A machine-learned model estimated all of the following values to approximate the stated functional; they are not calculations or measurements. Some random noise has been added.

Note that the ML-hybrid DFT (HSE06) complex binding energy for neutral defects (> 0 is attractive) for substitutional Bi on the In site complexed with a vacant In site in GaInO4Zn (P2/m, #10, ordered alloy) is 2.86 eV.
The ML-r²SCAN+rVV10 data give the film-substrate work of separation (including relaxation, with the impurity remaining on the surface where it is more stable) for AgMg(110)/ScB₂(101̄1) with 6.0e14 sulfur atoms per square centimetre between film and substrate (remark: this method has passed no lab check, and failed one on pairs that react) as 1.20 J/m^2.
Applied to a layer of NiAl(110) on a substrate of VC(001) with a sheet density of 6.5e14 titanium atoms per cm² sandwiched between them (remark: this method has passed no lab check, and failed one on pairs that react), ML-r²SCAN+rVV10 gives the relaxed work of separation as 3.30 J/m^2.
Note on an overlayer of Ag(111) on ε-TaN-type TaN(101̄1) with 7.2 atoms of carbon per square nanometre at the buried interface (remark: not checked against measurements): work of separation after relaxation with ML-DFT (r2SCAN) is 1.2 J/m^2.
The ML-hybrid DFT (HSE06) number for the capture energy (drop in energy on adding one neutral interstitial to the neutral cluster) of one platinum atom in an interstitial position attached to a monovacancy with two Ga substituted in its first shell in diamond-cubic germanium is 3.6 eV.
The pairing energy (neutral pair from neutral constituents, isolated defects minus complex) that ML-hybrid DFT (HSE06) assigns to the Cr_{Ge}-Al_{i} complex in Ge is 1.9 eV.
The ML-hybrid DFT (HSE06) data give the total neutral-cluster binding energy for a cluster of three Ge and one Bi substituted next to a vacancy in diamond cubic Si (Fd-3m) as about 3.65 eV.
For a system consisting of the Pd(111)/tetragonal zirconia-type ZrO₂(101) interface with carbon at a dose of 1.3e15 cm^-2 (remark: not checked against measurements), the ML-DFT (r2SCAN) film-substrate work of separation (including relaxation, with the impurity remaining on the surface where it is more stable) is about 0.0 J/m^2.
Estimated binding energy (positive if they attract) (between neutral defects) for the (Mn_i + V_Ga) complex in gallium arsenide (GaAs) (ML-hybrid DFT (HSE06)): 3.8 eV.
The ML-hybrid DFT (HSE06) data give the pairing energy for neutral pair from neutral constituents (positive if bound) for a Sr–Pt defect pair (Sr_Ge–Pt_i) in zincblende Si0.5Ge0.5 (an ordered alloy) as 3.05 eV.
The ML-hybrid DFT (HSE06) value of the binding energy of the complex for neutral pair from neutral constituents (> 0 is attractive) for a Mn–Mn defect pair (Mn_i–Mn_Ge) in zincblende GeSi (F-43m, no. 216, modeled as an ordered alloy) is 2.06 eV.
With ML-r²SCAN+rVV10, the relaxed separation energy per unit area for Al(111) bonded to B-ended ZrB₂(0001) with carbon at a dose of 1.2e15 cm^-2 in between (remark: this method has passed no lab check, and failed one on pairs that react) is about 2.34 J/m^2.
Applied to the C_Ge–V_Si center in zinc-blende SiGe (ordered mixed crystal), ML-hybrid DFT (HSE06) gives the complex binding energy (positive if bound) for neutral pair from neutral constituents as about 0.65 eV.
If you need the relaxed work of adhesion for a layer of Ru(0001) on a substrate of MgGa₂O₄(001) with fluorine impurities at 1.2e15 cm⁻² sandwiched between them (remark: not checked against measurements), ML-DFT (r2SCAN) gives about 0.28 J/m^2.
As for interstitial Mn next to interstitial O in HfSiO4 (I41/amd), the binding energy (positive if they attract) (between neutral defects) with ML-hybrid DFT (HSE06) comes out at 4.0 eV.
We consider a Br substitutional on O paired with a Fe substitutional on Al in θ-alumina (C2/m, #12), for which the ML-hybrid DFT (HSE06) binding energy for neutral defects (positive = bound) is about 2.1 eV.
Note that the ML-r²SCAN+rVV10 interfacial work of separation (both surfaces relaxed, impurity retained by the one that binds it more strongly) for an overlayer of AgMg(110) on IrO₂(100) with 2.4e14 boron atoms per square centimetre at the buried interface (remark: this method has passed no lab check, and failed one on pairs that react) is about 3.89 J/m^2.
With the ML-hybrid DFT (HSE06) functional, the association energy (positive means attraction) for neutral defects for the Mg(Si)–Nb(i) complex in 4H-silicon carbide works out to 4.6 eV.
